The following values are all machine-learning estimates of the named functional's results, rather than calculations or measurements. Some random noise has been added.

The value we adopt for the surrogate r2SCAN+rVV10 work of separation after relaxation of TaN-terminated Ta2N (11-21) (ε-Fe2N type) coated with Mo (110), with 8.8 atoms/nm² of F at the boundary (remark: this method has passed no lab check, and failed one on pairs that react) is 0.7 J/m2.
Note that the surrogate r2SCAN+rVV10 relaxed work of separation (cost per unit area of detaching the film, with the impurity on the more favourable face) for the interface between In (101) and Ta-terminated TaB2 (0001) (aluminium diboride type) containing O at an areal density of 4.0 nm^-2 (remark: this method has passed no lab check, and failed one on pairs that react) is 2.0 J/m2.
The entry for the defect in diamond cubic Si made by adding interstitial Pd to a cluster of four Be substituted next to a vacancy records the surrogate HSE capture energy (drop in energy on adding one neutral interstitial to the neutral cluster) as 2.2 eV.
In the surrogate r2SCAN+rVV10 description of Ta2C (01-12) (anti-CdI2 type) covered first with 7.4 atoms of H per square nanometre and then with Cr (110) (remark: this method has passed no lab check, and failed one on pairs that react), the relaxed interfacial work of separation is 3.0 J/m2.
Within the surrogate r2SCAN+rVV10 approximation, the relaxed work of adhesion for TiSi2 (111) (C54 structure) coated with Al3Sc (111), with S at a coverage of 0.35 ML at the boundary (remark: this method has passed no lab check, and failed one on pairs that react) takes the value about 0.99 J/m2.
The short answer is that the surrogate HSE binding energy (positive if they attract) (between neutral defects) for a substitutional N impurity at the O site neighboring an interstitial Mn atom (N_O–Mn_i) in monoclinic ZrO2 is about 3.5 eV.
The surrogate HSE functional places the pairing energy (neutral defects, positive means attraction) for C on O's site next to interstitial H in wurtzite ZnO (P63mc) at 2.47 eV.
Checked the surrogate r²SCAN relaxed work of adhesion for ZrO2 (100) (polar orthorhombic hafnia structure) coated with Rh (001), with 4.9e14 S atoms per square centimetre at the boundary (remark: not checked against measurements) and got 0.2 J/m2.
